Estimates from a network trained on simulations for real and hypothetical materials (not first-principles results)

| formula | symmetry | method | mean phonon frequency [cm-1] |
|---|---|---|---|
| Au3CuS2 | I41/a | ML-r²SCAN | 156 |
| Ba₂Ti₃S₈ | C2/m | ML-r2SCAN+rVV10 | 198 |
| Mg₂Ga₁₇ | R3̄m | ML-r²SCAN | 116 |
| CaZn₂Fe(NO₄)₃ | Imma | ML-r2SCAN+U | 498 |
| Bi₂Si₂O₇ | P4₁2₁2 | ML-r²SCAN | 414 |
| BaNi₂Si₂ | P4/mmm | ML-r²SCAN | 203 |
| BaLi₂SiS₄ | I222 | ML-r²SCAN | 251 |
| Th₇TiO₁₆ | Cmc2₁ | ML-r²SCAN | 312 |
| Sc₃Co | Immm | ML-r²SCAN | 169 |
| Ag₂ZnP₂S₆ | C2/c | ML-r2SCAN+rVV10 | 237 |
| La3Fe6Cu3Si2Te3 | C2/m | ML-r²SCAN | 159 |
| K₅AgBi₂ | R3̄m | ML-r²SCAN | 79 |